TiCoRuIn in #216 | ML-r2SCAN+rVV10 | G: 92 GPa
Rb3TlRu2O8 in #164 | ML-r2SCAN | G: 13.3 GPa
Zr2Co3Ir in #166 | ML-r2SCAN | G: 73 GPa
K4BaTa3NbTeO16 in #2 | ML-r2SCAN | G: 77 GPa
Mg2Al9B3C7 in #2 | ML-r2SCAN | G: 93 GPa
SrYAgSe2Te in #63 | ML-r2SCAN+rVV10 | G: 23.3 GPa
ScAuZnIn in #216 | ML-r2SCAN | G: 28.0 GPa
Cu2C6N5H4Br in #9 | ML-r2SCAN | G: 12.9 GPa
LaAuAl4 in #63 | ML-r2SCAN+rVV10 | G: 53 GPa
CaScGeF in P4/nmm | ML-r2SCAN | G: 32.0 GPa
In2C in #10 | ML-r2SCAN | G: 25.7 GPa
Mg3SiBRh4 in #65 | ML-r2SCAN | G: 76 GPa